Formula  Space group  Method  Result
Ag8Bi7ScF32 (silver bismuth scandium fluoride)  I4/mmm  ML-DFT (r2SCAN)  formation energy -2.25 eV per atom
Al4GeO8  C2/m  ML-r²SCANh  electronic permittivity 2.95